Neural-network predictions for known or invented materials (not first-principles results)

Lu2Te3 (space group R-3m), (01-12) facet, from the bulk band edges | ML-DFT-HSE06 | E_vac − E_VBM 5.54 eV
Ba2In2O5 (space group C2/c), (11-1) facet, from the bulk band edges | ML-DFT-HSE06 | E_vac − E_VBM 4.61 eV
Ca3BN3 (space group Cmcm), (001) facet, from the bulk band edges | ML-DFT-HSE06 | E_vac − E_VBM 3.14 eV
YTlTeS (space group P21/c), (011) facet, from the bulk band edges | ML-DFT-r2SCAN | E_vac − E_VBM 4.63 eV
Al2Nb3F9 (space group C2/m), (11-1) facet, from the bulk band edges | ML-DFT-r2SCAN | E_vac − E_VBM 4.71 eV
Pr2O2Te (space group P-3m1), (01-12) surface, from the bulk band edges | ML-DFT-HSE06 (remark: 4f levels left out) | E_vac − E_VBM 4.54 eV
Ca2P2O7 (space group P-1), (1-11) facet, from the bulk band edges | ML-DFT-HSE06 | E_vac − E_VBM 8.43 eV
Ni2Ti3O8 (space group C2/m), (021) facet, from the bulk band edges | ML-DFT-HSE06 | E_vac − E_VBM 7.85 eV